Estimated by a model fitted to DFT

P63/mmc MnAs(10-10) on I4/mmm Sr2ZnN2(001); surrogate r2SCAN+rVV10 (remark: this method failed a lab check: work of separation); work of separation 0.7 J/m²
Pt3Si(110)/SrSi6N8(010); surrogate r2SCAN+rVV10 (remark: this method failed a lab check: work of separation); work of separation 2.6 J/m²